Estimated by a model fitted to DFT

ML-r2SCAN+rVV10 run on Pna21 ZnCl2(010) on Fd-3m Si(100) finished: interface separation energy = 1.11 J/m2
ML-r2SCAN+rVV10 run on I4/mmm SrO2(001) on Pca21 ZrO2(100) finished: interface separation energy = 1.18 J/m2
ML-r2SCAN+rVV10 run on Chevrel-phase Mo3Te4(10-11)/β-Co(100) finished: interface separation energy = 1.7 J/m2
ML-r2SCAN+rVV10 run on Fm-3m Rh(100) on I4/mcm Cr5B3(001) finished: interface separation energy = 6.49 J/m2
ML-r2SCAN+rVV10 run on orthorhombic NiSi(001)/cubic ScPt3(110) finished: interface separation energy = 4.28 J/m2
ML-r2SCAN+rVV10 run on body-centered cubic Na(100)/orthorhombic Cu3Sn(021) finished: interface separation energy = 1.26 J/m2
ML-r2SCAN+rVV10 run on orthorhombic Nb2B3(010)/hexagonal TiB2(10-11) finished: interface separation energy = 4 J/m2
ML-r2SCAN+rVV10 run on cubic Ir(100)/B1 ErAs(100) finished: interface separation energy = 3.28 J/m2
ML-r2SCAN+rVV10 run on P-43m Cu3TaS4(110) on F-43m HoNiSb(110) finished: interface separation energy = 1.26 J/m2
ML-r2SCAN+rVV10 run on tetragonal TaAs(001)/trigonal CaMg2Bi2(0001) (remark: this method failed a lab check: work of separation) finished: interface separation energy = 1.92 J/m2
ML-r2SCAN+rVV10 run on Cu3Au(111) on PbF2(111) (fluorite structure) (remark: this method failed a lab check: a work of adhesion's change between two substrates) finished: work of interfacial separation per unit area = 0.78 J/m2
ML-r2SCAN+rVV10 run on cubic CdTe(110)/orthorhombic Sb2Se3(100) finished: interface separation energy = 0.21 J/m2
ML-r2SCAN+rVV10 run on cubic MgPd(110)/tetragonal NbTe4(100) finished: interface separation energy = 1.18 J/m2
ML-r2SCAN+rVV10 run on B1 NdTe(100)/α-CaF2(111) (remark: this method failed a lab check: work of separation) finished: interface separation energy = 0.45 J/m2
ML-r2SCAN+rVV10 run on cubic LaAlO3(110)/cubic ZnSe2(110) finished: interface separation energy = 0.75 J/m2
ML-r2SCAN+rVV10 run on P4/mmm Ba2Nb5O9(001) on I4/mcm Ir3Si(001) finished: interface separation energy = 2.28 J/m2
ML-r2SCAN+rVV10 run on tetragonal FePt(001)/hexagonal Ru(10-11) finished: interface separation energy = 5.25 J/m2
ML-r2SCAN+rVV10 run on rhombohedral PdCoO2(01-12)/TaN(10-11) [P-6m2] finished: interface separation energy = 3.93 J/m2
ML-r2SCAN+rVV10 run on tetragonal TaP(001)/rhombohedral LaAlO3(01-12) (remark: this method failed a lab check: work of separation) finished: interface separation energy = 1.96 J/m2
ML-r2SCAN+rVV10 run on Fm-3m GeTe(110) on Pnma NdScO3(001) finished: interface separation energy = 1.02 J/m2
ML-r2SCAN+rVV10 run on tetragonal YB4(110)/tetragonal ThOTe(001) (remark: this method failed a lab check: work of separation) finished: interface separation energy = 1.01 J/m2
ML-r2SCAN+rVV10 run on tetragonal TiAl3(001)/NaCl-type InTe(100) finished: interface separation energy = 1.74 J/m2
ML-r2SCAN+rVV10 run on cubic LaPt2(110)/rhombohedral NaYS2(10-14) (remark: this method failed a lab check: work of separation) finished: interface separation energy = 1.36 J/m2
ML-r2SCAN+rVV10 run on β-Co(100)/tetragonal Co2B(211) finished: interface separation energy = 4.48 J/m2